Estimated by a model fitted to DFT

ML-HSE06 run on bixbyite Y2O3, Ag_Y substitution next to a hydrogen interstitial finished: binding energy (positive if they attract) (Ag_Y(0) + H_i(+1) → Ag_Y–H_i(+1)) = 0.58 eV
estimated HSE06 run on β-Si3N4, 1NN complex of As substituting for Si with substitutional Be on the Si site finished: Fermi-level-dependent binding energy at mid-gap = 1.44 eV
ML-predicted HSE06 run on low quartz (SiO2), 1NN complex of Sc substituting for Si with a single O vacancy finished: binding energy of the complex formed via Sc_Si(-1) + v_O(0) → Sc_Si–v_O(-1) = 0.4 eV
surrogate HSE06 run on monoclinic ZrO2, C interstitial and substitutional Be on the Zr site side by side (remark: shallow levels aren't counted) finished: 0/-1 thermodynamic level (from VBM) = 3.62 eV